Estimated by a model fitted to DFT

| Crystal | System | Method | Migration barrier [eV] |
|---|---|---|---|
| hexagonal lanthana | Be_i migration, q = 0 | ML-HSE | 1.04 |